Estimated by a model fitted to DFT

We ran ML-predicted HSE06 hybrid DFT on the Be(Zn)–Fe(i) center in zinc telluride ZnTe in F-43m, #216 and found that its pair binding energy (isolated defects minus complex) for Be(Zn)^0 + Fe(i)^0 -> (Be(Zn)-Fe(i))^0 is 0.14 eV.

When B on Cd's site next to a vacancy of Cd in zinc-blende CdTe in F-43m is calculated with ML-predicted HSE06 hybrid DFT, the pair binding energy (isolated defects minus complex) for B(Cd)^1+ + V(Cd)^2- -> (B(Cd)-V(Cd))^1- is 0.65 eV.

We ran estimated HSE06 hybrid DFT on the Ag(In)–F(O) center in bixbyite In2O3 in Ia-3, #206 and found that its pair binding energy (isolated defects minus complex) for Ag(In)^1- + F(O)^1+ -> (Ag(In)-F(O))^0 is 0.93 eV.

When the Al(Ga)–B(Ga) center in zinc-blende GaAs in F-43m, #216 is calculated with ML-estimated HSE06 hybrid DFT, the pair binding energy (isolated defects minus complex) for Al(Ga)^0 + B(Ga)^0 -> (Al(Ga)-B(Ga))^0 is -0.02 eV.

We ran ML-HSE06 hybrid DFT on the Ag(Si)–Ru(Si) center in 4H-SiC and found that its pair binding energy (isolated defects minus complex) for p-type limit, EF = Ev is 0.28 eV.

We ran ML-estimated HSE06 hybrid DFT on the Be(i)–F(i) center in cubic Y2O3 in Ia-3, #206 (remark: shallow levels aren't counted) and found that its (1+/1−) thermodynamic transition level above the valence band edge is 4.7 eV.

When F on O's site next to Na on Hf's site in monoclinic HfO2 in P21/c is calculated with ML-HSE06 hybrid DFT, the pair binding energy (isolated defects minus complex) for F(O)^1+ + Na(Hf)^1- -> (F(O)-Na(Hf))^0 is 0.98 eV.

When the Y(Ga)–Ga(i) center in wurtzite GaN is calculated with ML-predicted HSE06 hybrid DFT, the pair binding energy (isolated defects minus complex) for p-type limit, EF = Ev is 1 eV.

We ran estimated HSE06 hybrid DFT on the Zn(Al)–Li(i) center in corundum (Al2O3) (remark: shallow levels aren't counted) and found that its (1+/0) thermodynamic transition level above the valence band edge is 0.59 eV.

When a vacancy of Si next to interstitial Mn in diamond cubic Si in Fd-3m is calculated with surrogate HSE06 hybrid DFT, the pair binding energy (isolated defects minus complex) for EF = Ev + Eg/2 is 2.72 eV.

We ran estimated r2SCAN meta-GGA on As migration by the vacancy mechanism in HfSiO4 in I41/amd (zircon-type, on O's site, paired with a vacancy of O, charge +3) and found that its migration barrier is 2.65 eV.

We ran ML-estimated HSE06 hybrid DFT on the B(Mg)–Fe(Mg) center in periclase (MgO) and found that its pair binding energy (isolated defects minus complex) for B(Mg)^0 + Fe(Mg)^0 -> (B(Mg)-Fe(Mg))^0 is 1.05 eV.